Estimated by a model fitted to DFT

[ML-estimated HSE06] bulk 2H-WS2, complex of F substituting for S and a Zr atom occupying a W site (remark: shallow levels aren't counted): transition level above valence band (0/-1) = 0.12 eV